Estimated by a model fitted to DFT

With ML-predicted r2SCAN+rVV10, we obtain for the NbAs (101) [I4₁md]/CaIn₂P₂ (0001) [P6₃/mmc] interface (remark: this method failed a lab check: work of separation) a work of separation of 1.79 J/m².

With ML-predicted r2SCAN+rVV10, we obtain for the PtSi (011) [Pnma]/Cd (0001) [P6₃/mmc] interface a work of separation of 1.49 J/m².

Calculations on P6/mmm YCu5(10-10) on Cmc21 MoP2(010) with ML-predicted r2SCAN+rVV10 yield a work of separation of 2.83 J/m².

Calculations on the Tc (101̄0) [P6₃/mmc]/NdTe (100) [Fm3̄m] interface with ML-predicted r2SCAN+rVV10 yield a work of separation of 2.48 J/m².

Calculations on P63mc PbI2(0001) on Fm-3m NaCl(110) with ML-predicted r2SCAN+rVV10 yield a work of separation of 0.21 J/m².

With ML-predicted r2SCAN+rVV10, we obtain for P63/mmc Be(10-10) on P213 CoSi(110) a work of separation of 2.93 J/m².

Calculations on P-6m2 MoC(11-20) on Pbcn Rh2O3(100) with ML-predicted r2SCAN+rVV10 (remark: this method failed a lab check: work of separation) yield a work of separation of 3.83 J/m².

Calculations on Pm-3m Ti3AlC(100) on P63/mmc WSe2(0001) with ML-predicted r2SCAN+rVV10 (remark: this method failed a lab check: work of separation) yield a work of separation of 0.91 J/m².

Calculations on a Sr (001)/Ti-ended Ti₃AlC₂ (0001) (312 MAX type) stack with ML-predicted r2SCAN+rVV10 (remark: this method has passed no lab check, and failed one on pairs that react) yield a work of separation of 1.6 J/m².

With ML-predicted r2SCAN+rVV10, we obtain for F-43m NbFeSb(100) on Pbam PbZrO3(001) a work of separation of 1.59 J/m².

With ML-predicted r2SCAN+rVV10, we obtain for a Sb (0001)/HfO₂ (001) (tetragonal zirconia structure) stack (remark: this method failed a lab check: a work of adhesion's change between two substrates) a work of separation of 0.33 J/m².

Calculations on Pnma Nb2C(100) on Fm-3m YH2(111) with ML-predicted r2SCAN+rVV10 yield a work of separation of 2.26 J/m².

Calculations on the MgB₇ (001) [Imma]/SrZnO₂ (001) [Pnma] interface with ML-predicted r2SCAN+rVV10 yield a work of separation of 2.41 J/m².

With ML-predicted r2SCAN+rVV10, we obtain for the LaPd₃ (111) [Pm3̄m]/GeSe (100) [Pnma] interface (remark: this method failed a lab check: work of separation) a work of separation of 1.44 J/m².

Calculations on the CaO₂H₂ (0001) [P3̄m1]/MoTe₂ (0001) [P6₃/mmc] interface with ML-predicted r2SCAN+rVV10 yield a work of separation of 0.28 J/m².

Calculations on Fm-3m Rh(110) on P31c Si3N4(10-10) with ML-predicted r2SCAN+rVV10 (remark: this method failed a lab check: work of separation) yield a work of separation of 2.83 J/m².